Machine-learning estimates, not calculations

4H-SiC, Ru–Zr defect pair (Ru_Si–Zr_C); ML-hybrid DFT (HSE06) (remark: shallow levels aren't counted); transition level ε(0/+) measured down from the CBM 1.49 eV